{"compound": "Ta₃Y in contact with a-ZrO₂, interfacial oxygen 4.5 nm⁻²", "method": "ML-r2SCAN", "remark": "a learned potential made the glass; this method failed a lab check", "effective workfunction Φ_eff [eV]": 3.57}
{"compound": "triclinic Mg₄P₆O₁₉", "space_group": "P1, #1", "system": "O-site vacancy", "method": "ML-r2SCAN with HSE06 band edges", "remark": "further charges may be stable", "ε(+1/0) − Ev [eV]": 2.24}
{"compound": "Y₂₂.₈Hf₂₀.₂O₂₁.₇N₃₅.₃ glass", "method": "ML-r2SCAN+rVV10", "remark": "a learned potential made the glass", "gravimetric density [g/cc]": 7.30}
{"compound": "Hf3SnO8", "space_group": "Cmmm", "method": "ML-HSE06", "static εr": 19.0}
{"compound": "(112̄0) rhombohedral CdGa₄P₄Se surface", "space_group": "R3m, #160", "method": "ML-r2SCAN", "VBM depth below vacuum [eV]": 5.59}
{"compound": "rhombohedral KBa₇Bi₃Se₃", "space_group": "R3, #146", "system": "neutral Se-site vacancy, μ_Se at the Se-rich limit", "method": "ML-r2SCAN+rVV10", "E_form [eV]": 4.99}
{"compound": "triclinic GeInSe₃", "space_group": "P1, #1", "method": "ML-r2SCAN+rVV10", "estimated band gap [eV]": 1.29}
{"compound": "La3Fe9SiSn4", "space_group": "Cmcm", "system": "(010) surface", "method": "an ML model of the study of adsorption in HSE06+D4 (starting from r2SCAN+rVV10's structures)", "ΔE_ads of S (HSE06-D4) [eV]": -2.52}